Machine-learning estimates for materials that may not exist (not calculations).

ML-DFT (r2SCAN) run on La4Au3Al in Pmm2 finished: net magnetic moment μ = 0.003 Bohr magnetons per atom